InRuPd4Sc2 (Amm2)
functional: ML-r²SCAN
reflectance at 650 nm: 55.0 %

Zn6Zr2Mg3Ca (P2_1/m)
functional: ML-r²SCAN
reflectance at 650 nm: 55.9 %

Sc3Nb6C2S10 (P-6)
functional: ML-r²SCAN+rVV10
reflectance at 650 nm: 43.6 %

Ca3Y3Cu4Si10W6 (P-43m)
functional: ML-r²SCAN
reflectance at 650 nm: 49.2 %

GaNi6Li12 (Im-3)
functional: ML-r²SCAN
reflectance at 650 nm: 60.8 %

Pt5GeP (P4/mmm)
functional: ML-r²SCAN
reflectance at 650 nm: 58.4 %

Sr5B6P9Au10 (P-1)
functional: ML-r²SCAN
reflectance at 650 nm: 39.0 %

AgPt8Ba3 (R3m)
functional: ML-r²SCAN
reflectance at 650 nm: 56.1 %